According to ML-HSE06 + SOC, the junction between InₓGa₁₋ₓP (x = 0.875) and In₀.₁₈₇₅Al₀.₆₈₇₅Ga₀.₁₂₅P, pseudomorphic on GaAs(001) (remark: this method failed a lab check) has an electron barrier from the first layer into the second of 0.08 eV.
At the ML-HSE06 level, monoclinic CuNi(SO₄)₂ (P2₁/c, No. 14) shows an electronic permittivity of 3.01.